Machine-learning estimates, not calculations

| Formula | Theory | Remark | Work of interfacial separation [J/m^2] |
|---|---|---|---|
| film of Im-3m Mo(111) on P63/mmc TlInS2(0001) | ML-estimated r2SCAN+rVV10 | this method failed a lab check: work of separation | 1.3 |
| Pm-3m RuAl(111) on P63/mmc CuS(0001) | ML-estimated r2SCAN+rVV10 | - | 2.8 |
| film of Fm-3m CaS(100) on Cmme Pb2OClF(010) | ML-estimated r2SCAN+rVV10 | - | 0.4 |
| film of Pm-3m MgAu(100) on Pnnm RuSb2(110) | ML-estimated r2SCAN+rVV10 | this method failed a lab check: work of separation | 1.5 |
| film of P63/mmc CrSb(0001) on Pm-3m HoTl(100) | ML-estimated r2SCAN+rVV10 | - | 2.5 |
| film of P42/mnm MoO2(100) on I4/mmm Mn2Au(110) | ML-estimated r2SCAN+rVV10 | - | 2 |
| P4/mmm FeNi(001) on I4/mmm ZrAl3(101) | ML-estimated r2SCAN+rVV10 | - | 3.4 |
| film of R-3m PdCoO2(0001) on P4/mmm MnPd(110) | ML-estimated r2SCAN+rVV10 | - | 4.2 |
| film of Pbcn W2C(010) on I-42d CuAlSe2(101) | ML-estimated r2SCAN+rVV10 | this method failed a lab check: work of separation | 2.6 |
| Fm-3m Rh(111) on P4132 Ta3Al2C(110) | ML-estimated r2SCAN+rVV10 | - | 5.3 |
| I4/mmm NbPd3(101) on Im-3m Fe(111) | ML-estimated r2SCAN+rVV10 | - | 5.3 |
| film of Fm-3m ThN(111) on P4/mmm FePd(101) | ML-estimated r2SCAN+rVV10 | - | 3.5 |
| film of R-3m PtCoO2(01-12) on P-3m1 TiS2(0001) | ML-estimated r2SCAN+rVV10 | this method failed a lab check: work of separation | 0.8 |